Approximate values: calculated results with some random noise added.

Evaluating the partition energy in In₀.₅Al₀.₅As relative to In₀.₅Ga₀.₅As for Cd_Al, Cd_Ga or Cd_In at the In₀.₅Al₀.₅As/In₀.₅Ga₀.₅As(001) interface (1.44 × 10¹⁴ atoms per square centimeter) with approximate HSE06 gives 0.10 eV.
Turning to Se in place of Ge or Si at the interface of Ge on Si0.25Ge0.75(001) (1.59×10¹⁴ per cm²) (remark: the alloy is an ordered stand-in), the approximate HSE06 partition energy ΔE (in Ge − in Si₀.₂₅Ge₀.₇₅) amounts to about 0.05 eV.
For C in place of As or P at the interface of In0.5Ga0.5P on GaAs(001) (1.56×10¹⁴ per cm²), the partition energy in In₀.₅Ga₀.₅P relative to GaAs at the approximate HSE06 level of theory is 0.28 eV.
Density functional theory with approximate r2SCAN puts the partition energy in In₀.₂₅Ga₀.₇₅As relative to GaAs for the Si-for-Ga or Si-for-In substitution at the heterointerface of In₀.₂₅Ga₀.₇₅As on (001)-oriented GaAs (1.56 × 10¹⁴ atoms per square centimeter) at -0.19 eV.
Approximate r2SCAN puts the partition energy in In₀.₂₅Ga₀.₇₅As relative to GaAs for the Cd-for-Ga or Cd-for-In substitution at the heterointerface of In₀.₂₅Ga₀.₇₅As on (001)-oriented GaAs (1.56 × 10¹⁴ atoms per square centimeter) at about -0.27 eV.
